Rough figures, taken from calculations and perturbed at random

approximate HSE06 gives C at a site normally held by O with a single Ti atom replacing Al as its nearest neighbour in α-Al2O3 in R-3c (remark: C_O–Ti_Al(+7) may not be converged; the host may rearrange around C_O–Ti_Al(+7); C_O(+6) may not be converged) a binding energy (positive if they attract) (C_O(+6) + Ti_Al(+1) → C_O–Ti_Al(+7)) of -2.45 eV.

approximate HSE06 gives Ta on the Hf sublattice and Zr substituting for Hf on neighbouring sites in polar orthorhombic HfO2 a binding energy associated with Ta_Hf(+1) + Zr_Hf(0) → Ta_Hf–Zr_Hf(+1) of -0.29 eV.

approximate HSE06 gives a Mg atom occupying a Zr site paired with a N atom occupying an O site in monoclinic ZrO2 in P21/c a neutral binding energy of 2.77 eV.

approximate HSE06 gives the 1NN complex of one Al atom in place of a host Si atom with Te substituting for Si in silicon a binding energy, neutral complex from neutral partners of 2.36 eV.

approximate HSE06 gives a nearest-neighbor pair of Sn substituting for Si and F at an O site in alpha-quartz SiO2 a pair binding energy for a Fermi level at mid-gap of 1.03 eV.

approximate HSE06 gives P on In's site next to Sn on In's site in zinc-blende InP a complex binding energy, P_In(+2) + Sn_In(+1) → P_In–Sn_In(+3) of -0.31 eV.

approximate HSE06 predicts that a vacant N site adjacent to a vacancy left by a missing B atom in bulk hexagonal BN (remark: the host may rearrange around v_B–v_N(+2); v_B can rearrange into a lower defect) has a binding energy of the complex formed via v_B(0) + v_N(+1) + h⁺ → v_B–v_N(+2) of 3.65 eV.

approximate HSE06 predicts that the nearest-neighbour configuration of W on the Hf sublattice and Sc at a site normally held by Hf in HfZrO4 in Pc (an ordered alloy) has an energy lowering upon pairing, Sc_Hf(-1) + W_Hf(-1) → Sc_Hf–W_Hf(-2) of 0.39 eV.